# Estimates from a network trained on simulations for materials that may not exist

Task: estimate the ML-r2SCAN+rVV10 result for AlSc2K3O6 [I4/mcm, tetragonal] (T = 300 K).
Answer: isotopically pure lattice thermal conductivity 5 W/(m K)

Task: estimate the ML-r2SCAN+rVV10 result for HgAg2GeTe4 [I-4, tetragonal] (T = 300 K).
Answer: isotopically pure lattice thermal conductivity 0.4 W/(m K)

Task: estimate the ML-DFT-r2SCAN result for CrSc2Rb3S6 [C2/m, monoclinic].
Answer: mean lattice thermal conductivity with one isotope of each element at 300 K by the Boltzmann equation in r2SCAN 3 W/(m K)

Q: What does ML-DFT-r2SCAN give for Rh2CdO4 [Pnma, orthorhombic]?
A: The mean lattice thermal conductivity with one isotope of each element at 300 K by the Boltzmann equation in r2SCAN is 9 W/(m K).

Q: What does ML-DFT-r2SCAN give for PtK2C2 [P4_122, tetragonal] (temperature: 300)?
A: The mean lattice thermal conductivity with one isotope of each element at 300 K by the Boltzmann equation in r2SCAN is 6 W/(m K).

Q: What does ML-DFT-r2SCAN give for K6H2ClF3 [C2/m] (at 300 K)?
A: The isotopically pure lattice thermal conductivity is 1.5 W/(m K).

Q: What does ML-r2SCAN+U give for Sr2TlFe3BiO9 [Pm] (at 300 K)?
A: The isotopically pure lattice thermal conductivity is 1.8 W/(m K).

Task: estimate the ML-DFT-r2SCAN result for Ca2TeO5 [C2/c, monoclinic].
Answer: mean lattice thermal conductivity with one isotope of each element at 300 K by the Boltzmann equation in r2SCAN 5 W/(m K)

Q: What does ML-r2SCAN+U give for SrFe2S4O12 [C222_1, orthorhombic] (T = 300 K)?
A: The isotopically pure lattice thermal conductivity is 1.4 W/(m K).

Task: estimate the ML-DFT-r2SCAN result for GaHg2KO4 [I-42m, tetragonal] (T = 300 K).
Answer: isotopically pure lattice thermal conductivity 1.2 W/(m K)

Q: What does ML-DFT-r2SCAN give for Ca2Ge5Sb2P4N16 [P21/c]?
A: The mean lattice thermal conductivity with one isotope of each element at 300 K by the Boltzmann equation in r2SCAN is 4 W/(m K).

Q: What does ML-DFT-r2SCAN give for CsVO2F2 [P21] (at 300 K)?
A: The isotopically pure lattice thermal conductivity is 1.1 W/(m K).